{"formula": "orthorhombic Tl2WO4", "sg": "Pnma, no. 62", "xc": "ML-r²SCAN", "remark": "without LO-TO splitting", "top zone-centre optical mode [cm-1]": 939}
{"formula": "triclinic Be2Si9SeS19", "sg": "P-1, no. 2", "xc": "ML-r²SCAN", "remark": "without LO-TO splitting", "top zone-centre optical mode [cm-1]": 682}
{"formula": "monoclinic La4Ge3Te5O", "sg": "C2, no. 5", "xc": "ML-r2SCAN+rVV10", "remark": "without LO-TO splitting", "top zone-centre optical mode [cm-1]": 357}
{"formula": "monoclinic SrTa2Si4O14", "sg": "Cm, no. 8", "xc": "ML-r²SCAN", "remark": "without LO-TO splitting", "top zone-centre optical mode [cm-1]": 1159}